Estimated by a model fitted to DFT

Ti on Hf's site next to interstitial Fe in HfO2 (Pca21) was studied in ML-predicted HSE06, where its association energy (Fermi level at the host's own trapped hole's level, positive = bound) equals 0.38 eV. Within estimated HSE06, a Lu–N defect pair (Lu_Si–N_Si) in diamond cubic Si is found to have an association energy (Lu_Si¹⁻ + N_Si⁰ → (Lu_Si–N_Si)¹⁻, positive = bound) of 1.65 eV. Te on Si's site next to Zn on Si's site in 4H-SiC (P63mc) was studied in ML-predicted HSE06, where its association energy (neutral defects, positive = bound) equals 4.97 eV. Within ML-predicted HSE06, a B–Mn defect pair (B_Ga–Mnᵢ) in wurtzite GaN (P6₃mc) is found to have an association energy (B_Ga⁰ + Mnᵢ⁰ → (B_Ga–Mnᵢ)⁰, positive = bound) of 1.07 eV.